Surrogate-model predictions

According to ML-estimated r2SCAN+rVV10, Hf3Te2 (001) [I4/mmm] on top of HfC (100) [Fm-3m] has a separation work of 0.6 J/m2.

At the ML-estimated r2SCAN+rVV10 level, Ac (111) [Fm-3m] on top of TiS2 (0001) [P-3m1] (remark: this method failed a lab check: work of separation) shows a separation work of 2.2 J/m2.

At the ML-estimated r2SCAN+rVV10 level, FePt (101) [P4/mmm] on top of LiF (100) [Fm-3m] (remark: this method failed a lab check: work of separation) shows a separation work of 0.5 J/m2.

According to ML-estimated r2SCAN+rVV10, LiI (110) [Fm-3m] on top of GeTe (11-20) [R3m] has a separation work of 0.5 J/m2.

According to ML-estimated r2SCAN+rVV10, Pm-3m HoRh(110) on R-3c Ni3C(10-14) has a separation work of 3.8 J/m2.

At the ML-estimated r2SCAN+rVV10 level, Sr (10-10) [P63/mmc] on top of MoS2 (0001) [P63/mmc] (remark: this method failed a lab check: work of separation) shows a separation work of 1.2 J/m2.

According to ML-estimated r2SCAN+rVV10, KMgH3 (100) [Pm-3m] on top of NdS2 (100) [P21/c] has a separation work of 0.4 J/m2.

According to ML-estimated r2SCAN+rVV10, HgIn (01-12) [R-3m] on top of Mo (110) [Im-3m] has a separation work of 2.7 J/m2.

According to ML-estimated r2SCAN+rVV10, Nb3B2 (110) [P4/mbm] on top of CaO (100) [Fm-3m] (remark: this method failed a lab check: work of separation) has a separation work of 1.4 J/m2.

According to ML-estimated r2SCAN+rVV10, ThNiSn (110) [F-43m] on top of RbF (100) [Fm-3m] has a separation work of 0.8 J/m2.

At the ML-estimated r2SCAN+rVV10 level, DyH2 (111) [Fm-3m] on top of La4Ti3O12 (01-12) [R-3] (remark: this method failed a lab check: work of separation) shows a separation work of 1.2 J/m2.

According to ML-estimated r2SCAN+rVV10, VFeSb (100) [F-43m] on top of NaCl (100) [Fm-3m] has a separation work of 0.7 J/m2.

According to ML-estimated r2SCAN+rVV10, Pb(111) on Ca-ended CaSnO3(010) (orthorhombic perovskite structure) (remark: this method failed a lab check: a work of adhesion's change between two substrates) has an ideal work of separation (W_sep) of 0.5 J/m2.

At the ML-estimated r2SCAN+rVV10 level, FePt (100) [P4/mmm] on top of Pd4Se (100) [P-421c] shows a separation work of 3.6 J/m2.

According to ML-estimated r2SCAN+rVV10, MoP (0001) [P-6m2] on top of Ga (100) [Cmce] has a separation work of 4 J/m2.

At the ML-estimated r2SCAN+rVV10 level, P-3m1 Zr5Te6(10-11) on Fm-3m Ag(110) shows a separation work of 1 J/m2.

According to ML-estimated r2SCAN+rVV10, Pm-3m TbZn(111) on Pm-3m NdB6(111) has a separation work of 2.3 J/m2.

According to ML-estimated r2SCAN+rVV10, ZnSe (100) [F-43m] on top of BaTe (100) [Fm-3m] has a separation work of 0.6 J/m2.

According to ML-estimated r2SCAN+rVV10, Fm-3m LaSe(100) on P63/mmc Ti3SiC2(10-12) has a separation work of 1.6 J/m2.

According to ML-estimated r2SCAN+rVV10, Pm (0001) [P63/mmc] on top of LaP (100) [Fm-3m] (remark: this method failed a lab check: work of separation) has a separation work of 1.8 J/m2.

According to ML-estimated r2SCAN+rVV10, R-3m RbSmSe2(10-14) on P-3m1 SrMg2Sb2(0001) has a separation work of 0.7 J/m2.

According to ML-estimated r2SCAN+rVV10, AuSn4 (110) [Ccce] on top of Sr2Nb5O9 (001) [P4/mmm] has a separation work of 1 J/m2.

According to ML-estimated r2SCAN+rVV10, PrCd (110) [Pm-3m] on top of CuTe (001) [Pmmn] has a separation work of 1.3 J/m2.

According to ML-estimated r2SCAN+rVV10, P-3m1 Ta2C(0001) on Pm-3m LaMg(111) has a separation work of 2.6 J/m2.